compound & symmetry & system & functional & migration barrier [eV] \\
\hline
CaV2O6 & C2/m & Ca migration by the vacancy mechanism, charge: 2, path: the easiest & ML-r2SCAN on a learned potential's paths & 1.17 \\
CaTiO$_3$ (calcium titanium oxide) & Pm$\bar{3}$m, #221 & O vacancy migration, ion charge: -2, path: the easiest & ML-r2SCAN on a learned potential's paths & 0.49 \\
intermetallic Ta$_3$Mn$_2$ & I4/mmm, #139 & Ta diffusing interstitially, path: the easiest & ML-r2SCAN on a learned potential's paths & 0.52 \\
cadmium magnesium sulfide (Cd$_7$MgS$_8$) & F$\bar{4}$3m, #216 & S diffusing interstitially, path: the easiest & ML-r2SCAN+rVV10 on a learned potential's paths & 0.55 \\